Estimates for ideal, clean interfaces

ML-predicted r2SCAN+rVV10 gives Sb₂O₃ (100) (valentinite structure) with a Re (0001) overlayer (remark: this method failed a lab check: a work of adhesion's change between two substrates) a separation work of 0.7 J m⁻².
ML-predicted r2SCAN+rVV10 predicts that rhombohedral Ti₅Al₂C₃ (0001) on top of grossite CaAl₄O₇ (110) (remark: this method failed a lab check: work of separation) has an ideal work of separation (W_sep) of 2.35 J m⁻².
ML-predicted r2SCAN+rVV10 predicts that P4/nmm LaOF(001) on Pm-3m SrTiO3(110) has an ideal work of separation (W_sep) of 1.84 J m⁻².
ML-predicted r2SCAN+rVV10 gives Pnma TiSi(001) on Pmn21 Cu2HgSiSe4(110) (remark: this method failed a lab check: work of separation) an ideal work of separation (W_sep) of 1.19 J m⁻².
ML-predicted r2SCAN+rVV10 gives cubic ScSb (100) on top of hexagonal SrP (101̄0) (remark: this method failed a lab check: work of separation) an ideal work of separation (W_sep) of 1.09 J m⁻².
ML-predicted r2SCAN+rVV10 predicts that Ca(111) on TiAl-ended Ti3AlC(001) (antiperovskite structure) (remark: this method has passed no lab check, and failed one on pairs that react) has a separation work of 1.54 J m⁻².
ML-predicted r2SCAN+rVV10 gives trigonal Co₂AlSi₂ (0001) on top of L12 ThRh₃ (111) an ideal work of separation (W_sep) of 3.73 J m⁻².
ML-predicted r2SCAN+rVV10 gives P63/mmc Pt2B(0001) on I41/amd YSi2(001) an ideal work of separation (W_sep) of 3.28 J m⁻².